{"formula": "triclinic Ca3In24Cu4Ag8", "sg": "P-1", "xc": "ML-r2SCAN meta-GGA", "650 nm reflectance [%]": 78.1}
{"formula": "orthorhombic Mg8Zr9Sc3Ni3Ge", "sg": "C2221", "xc": "ML-r2SCAN meta-GGA", "650 nm reflectance [%]": 59.4}
{"formula": "tetragonal BaPd2Si4", "sg": "I4/mmm", "xc": "ML-r2SCAN meta-GGA", "650 nm reflectance [%]": 65.2}
{"formula": "tetragonal CaYSe2", "sg": "P4/nmm", "xc": "ML-r2SCAN meta-GGA", "650 nm reflectance [%]": 21.7}